Machine-learning estimates, not calculations

formula & method & remark & work of separation W_sep [J/m^2] \\
\hline
orthorhombic Pd2B (010) on a marcasite-type NiSb2 (010) substrate & ML-predicted r2SCAN+rVV10 & - & 1.77 \\
zircon-type ZrSiO4 (110) on an orthorhombic TlF3 (010) substrate & ML-predicted r2SCAN+rVV10 & - & 1.4 \\
monoclinic Ir4Si5 (001) on an orthorhombic Ag3Sn (021) substrate & ML-predicted r2SCAN+rVV10 & - & 2.07 \\
fcc Rh (110) on a tetragonal CuBSe2 (101) substrate & ML-predicted r2SCAN+rVV10 & this method failed a lab check: work of separation & 2.58 \\
WC-type MoP (0001) on a tetragonal CuAu (101) substrate & ML-predicted r2SCAN+rVV10 & - & 3.7 \\
antiperovskite Ti3InN (110) on a tetragonal W5Si3 (110) substrate & ML-predicted r2SCAN+rVV10 & - & 4.35 \\
cubic BaMoO3 (100) on an orthorhombic VB (010) substrate & ML-predicted r2SCAN+rVV10 & - & 4.1 \\
tetragonal Sn (100) on a hexagonal NdGa2 (10-12) substrate & ML-predicted r2SCAN+rVV10 & - & 1.63 \\
P63/mmc Ti2AlN(0001) on Fm-3m Rh2P(111) & ML-predicted r2SCAN+rVV10 & - & 4.53 \\
MgO (001) (rock salt type)–Pd (001) interface & ML-predicted r2SCAN+rVV10 & this method failed a lab check: a work of adhesion's change between two substrates & 1.04 \\
hexagonal BN (0001) on a rhombohedral KHoS2 (0001) substrate & ML-predicted r2SCAN+rVV10 & - & 0.2 \\
hexagonal Zr (0001) on a cubic NiAl (110) substrate & ML-predicted r2SCAN+rVV10 & - & 3.76 \\